Values estimated by a neural network

Within ML-HSE06, the (100) surface of HfZrO4 (I-4m2) (from the bulk band edges) is found to have a VBM depth below vacuum of 7.6 eV. Within ML-HSE06, a (110) slab of tantalum platinum selenide (Ta2Pt3Se8) (Pbam) (from the bulk band edges) is found to have a VBM depth below vacuum of 5.6 eV. A (221) slab of calcium zinc molybdenum oxide (Ca2ZnMoO6) (Fm-3m) (from the bulk band edges) was studied in ML-HSE06, where its VBM depth below vacuum equals 7.1 eV. Within ML-r2SCAN+rVV10, a (10-1) slab of gallium selenide (GaSe2) (P-1) (from the bulk band edges) is found to have a VBM depth below vacuum of 5.4 eV. A (010) slab of IrSbP (P2_12_12) (from the bulk band edges) was studied in ML-r²SCAN, where its VBM depth below vacuum equals 5.4 eV. The (10-10) surface of AlP (P63mc) (from the bulk band edges) was studied in ML-r2SCAN+rVV10, where its VBM depth below vacuum equals 5.9 eV. Within ML-r²SCAN, the (100) surface of Bi3Si2O8Cl (Pnma) (from the bulk band edges) is found to have a VBM depth below vacuum of 7.3 eV. Within ML-HSE06, a (10-10) slab of VSi2N4 (P6_3/mmc) (from the bulk band edges) is found to have a VBM depth below vacuum of 5.8 eV. A (110) slab of magnesium tin oxide (MgSn2O5) (P-1) (from the bulk band edges) was studied in ML-HSE06, where its VBM depth below vacuum equals 8.0 eV. A (101) slab of strontium magnesium fluoride (Sr6Mg7F26) (Immm) (from the bulk band edges) was studied in ML-r²SCAN, where its VBM depth below vacuum equals 8.6 eV. The (10-1) surface of TlGeSbS3 (P21) (from the bulk band edges) was studied in ML-r2SCAN+rVV10, where its VBM depth below vacuum equals 5.1 eV. Within ML-HSE06, the (10-10) surface of Ba3CaP2O9 (P-3m1) (from the bulk band edges) is found to have a VBM depth below vacuum of 4.9 eV. A (11-2) slab of C22H30O6S2 (P-1) (from the bulk band edges) was studied in ML-r2SCAN+rVV10, where its VBM depth below vacuum equals 5.6 eV. A (132) slab of cobalt iron telluride (CoFe2Te3) (Imm2) (from the bulk band edges) was studied in ML-HSE06, where its VBM depth below vacuum equals 5.5 eV. Within ML-HSE06, a (100) slab of Be3AlPON4 (P2_1) (from the bulk band edges) is found to have a VBM depth below vacuum of 7.0 eV. Within ML-HSE06, a (010) slab of molybdic oxide (Pc) (from the bulk band edges) is found to have a VBM depth below vacuum of 9.5 eV. A (10-10) slab of cesium molybdenum chloride (Cs3Mo2Cl9) (P6_3/mmc) (from the bulk band edges) was studied in ML-r2SCAN+U+rVV10, where its VBM depth below vacuum equals 5.8 eV. Within ML-r2SCAN+U, a (100) slab of magnesium nickel manganese oxide (MgNiMnO4) (C2/c) (from the bulk band edges) is found to have a VBM depth below vacuum of 5.6 eV. The (110) surface of Al2SiSe (I-42d) (from the bulk band edges) was studied in ML-HSE06, where its VBM depth below vacuum equals 5.5 eV. Within ML-HSE06, a (01-16) slab of barium calcium oxide (BaCa2O3) (P-3m1) (from the bulk band edges) is found to have a VBM depth below vacuum of 4.2 eV. Within ML-HSE06, a (11-3) slab of zinc gadolinium bismuth oxide (Zn2GdBiO6) (P2_1/c) (from the bulk band edges) is found to have a VBM depth below vacuum of 7.5 eV. Within ML-HSE06, the (102) surface of AgGaSe2 (I-42d) (from the bulk band edges) is found to have a VBM depth below vacuum of 6.0 eV. Within ML-r²SCAN, a (101) slab of magnesium fluoroborate (Pmmn) (from the bulk band edges) is found to have a VBM depth below vacuum of 10.7 eV. Within ML-HSE06, the (0001) surface of HfZr2N4 (R-3m) (from the bulk band edges) is found to have a VBM depth below vacuum of 6.4 eV.